CuZn(110) on NaTaO3(001) (orthorhombic perovskite structure)
functional: ML-r2SCAN+rVV10 with HSE06 band edges
electron barrier: 0.23 eV

β-YF3-structured YF3 (111) covered by Tl (0001)
functional: ML-r2SCAN+rVV10 with HSE06 band edges
electron barrier: 3.65 eV

rutile-structured SnO2 (110) covered by Al (001)
functional: ML-r2SCAN+rVV10 with HSE06 band edges
electron barrier: -0.54 eV

sinoite-structured Si2N2O (110) covered by Nb (110)
functional: ML-r2SCAN+rVV10 with HSE06 band edges
electron barrier: 3.62 eV

TiO2-terminated cubic perovskite-structured SrTiO3 (001) covered by Ir (111)
functional: ML-r2SCAN+rVV10 with HSE06 band edges
electron barrier: 0.64 eV

lithium niobate-structured LiTaO3 (10−10) covered by Sb (0001)
functional: ML-r2SCAN+rVV10 with HSE06 band edges
electron barrier: 1.78 eV

andalusite-structured Al2SiO5 (101) covered by Pt (001)
functional: ML-r2SCAN+rVV10 with HSE06 band edges
electron barrier: 3.63 eV

orthorhombic perovskite-structured CaZrO3 (001) covered by Pt (111)
functional: ML-r2SCAN+rVV10 with HSE06 band edges
electron barrier: 2.64 eV

wolframite-structured ZnWO4 (010) covered by TiN (001)
functional: ML-r2SCAN+rVV10 with HSE06 band edges
electron barrier: 0.16 eV

Be(0001) on La-ended La2SiO5(010) (X1 oxyorthosilicate structure)
functional: ML-r2SCAN+rVV10 with HSE06 band edges
electron barrier: 2.61 eV

Rh(001) on ZnTiO3(0001) (ilmenite structure)
functional: ML-r2SCAN+rVV10 with HSE06 band edges
electron barrier: 2.08 eV

rutile-structured ZnF2 (110) covered by Co (0001)
functional: ML-r2SCAN+rVV10 with HSE06 band edges
electron barrier: 1.70 eV

γ-LiAlO2-structured LiAlO2 (100) covered by W (110)
functional: ML-r2SCAN+rVV10 with HSE06 band edges
electron barrier: 2.28 eV

BaO-terminated cubic perovskite-structured BaTiO3 (001) covered by RuAl (110)
functional: ML-r2SCAN+rVV10 with HSE06 band edges
electron barrier: 1.07 eV

Fe(110) on Hf-ended SrHfO3(101) (orthorhombic perovskite structure)
functional: ML-r2SCAN+rVV10 with HSE06 band edges
electron barrier: 2.41 eV

wurtzite-structured ZnO (11−20) covered by Os (0001)
functional: ML-r2SCAN+rVV10 with HSE06 band edges
electron barrier: 0.21 eV

In(101) on Bi2O3(−101) (bismite structure)
functional: ML-r2SCAN+rVV10 with HSE06 band edges
electron barrier: 1.21 eV

scheelite-structured HfGeO4 (001) covered by Mo (110)
functional: ML-r2SCAN+rVV10 with HSE06 band edges
electron barrier: 1.95 eV

rock salt-structured MgO (001) covered by CuAu (101)
functional: ML-r2SCAN+rVV10 with HSE06 band edges
electron barrier: 4.05 eV

rhombohedral trifluoride-structured AlF3 (11−20) covered by Au (001)
functional: ML-r2SCAN+rVV10 with HSE06 band edges
electron barrier: 1.99 eV

cubic perovskite-structured KTaO3 (110) covered by Al (111)
functional: ML-r2SCAN+rVV10 with HSE06 band edges
electron barrier: -0.56 eV

In2O3 (11−20) (corundum type) covered by Cu (001)
functional: ML-r2SCAN+rVV10 with HSE06 band edges
electron barrier: -0.44 eV

matlockite-structured BiOCl (001) covered by Pt (111)
functional: ML-r2SCAN+rVV10 with HSE06 band edges
electron barrier: 0.59 eV

orthorhombic perovskite-structured YAlO3 (001) covered by Ru (0001)
functional: ML-r2SCAN+rVV10 with HSE06 band edges
electron barrier: 3.54 eV